Surrogate-model predictions

A nearest-neighbor pair of a vacant O site and P on the Hf site in HfO2 (Pca21) was studied in surrogate HSE06 (remark: shallow levels aren't counted), where its location of ε(+1/-1) above the valence band edge equals 4.22 eV.

Within surrogate HSE06, Al at a site normally held by Mg and a single C atom replacing Mg on neighbouring sites in rock-salt MgO (remark: shallow levels aren't counted) is found to have a thermodynamic -1/-3 level above the valence band of 5.93 eV.